Surrogate-model predictions

| Crystal | Space group | Case | Functional | Result |
|---|---|---|---|---|
| β-Ga2O3 | C2/m, no. 12 | Pd interstitial migration, +4 charge state | ML-estimated r²SCAN | migration barrier 1.38 eV |
| ferroelectric orthorhombic HfO2 | - | N-vacancy pair (NO–VHf) | estimated HSE06 | pairing energy (energy cost of separating the pair) for (N_{O}-v_{Hf})^{-3} from N_{O}^{-1} + v_{Hf}^{-2} 1.45 eV |